1. MgBaSn2P4 [I-4, No. 82]: ML-DFT (r2SCAN) C12 36 GPa
2. ZrPdGa2 [Cmcm, No. 63]: ML-DFT (r2SCAN) C12 91 GPa
3. Ac3Mg11 [Immm, No. 71]: ML-r2SCAN+rVV10 modulus of elasticity in tension 52 GPa
4. NiAgSF5 [P1, No. 1]: ML-r2SCAN+U and HSE06 maximum piezoelectric strain constant in shear 26.1 pC/N
5. MgWF6 [R-3]: ML-r2SCAN+U and HSE06 largest ω_LO among the polar modes 665 cm^-1
6. P2TeS6 [R3, No. 146], chlorine substituting for sulfur, at the defect's most favorable μ limit: ML-r2SCAN+rVV10 with HSE06 band edges (remark: further charges may be stable) ΔE_f(q = 0) with the Fermi energy at the VBM 1.05 eV
7. C12H30O24Sm2 [P-1]: ML-r2SCAN+rVV10 shifted to the HSE06 gap Abbe number V_d 51.9
8. Sc4Ru2Si [R-3m, No. 166]: ML-DFT (r2SCAN) density of states at the Fermi level 0.494 per eV per atom
9. CrAu2Ir [Cmcm, No. 63]: ML-DFT (r2SCAN) Fermi velocity v_F (rms) 4.58 ×10⁵ m/s
10. Cs24Cr7SbO28 [P1, No. 1]: ML-hybrid DFT (HSE06) magnetic polarization J 0.041 T
11. RbBi2O3F [P21/m, No. 11]: ML-r2SCAN+rVV10 shifted to the HSE06 gap direct absorption onset at α = 10 μm⁻¹ 4.17 eV
12. Ba2Mg(InO3)2 [R-3m], Mg vacancy, in the growth that favours it most: ML-r2SCAN with HSE06 band edges (remark: further charges may be stable) ΔE_f(q = +1) with the Fermi energy at the VBM 3.36 eV